Machine-learning estimates, not calculations

P6/mmm TaB2(10-12)/P3_121 IrGe4(10-11) junction | ML-estimated r²SCAN+rVV10 | work of separation: 2.7 J/m²
Pnma GdScO3(100)/P2_1/c NdS2(010) junction | ML-estimated r²SCAN+rVV10 | work of separation: 1.1 J/m²